# Approximate values from a learned model (not simulated directly)

Task: estimate the ML-r²SCAN result for Sc5Rh2Ga (P4/nbm).
Answer: intraband plasma frequency 2.34 eV

Task: estimate the ML-r²SCAN result for amorphous Ga45S27Zn28 oxide (remark: a learned potential made the glass).
Answer: static dielectric constant ε_0 8.9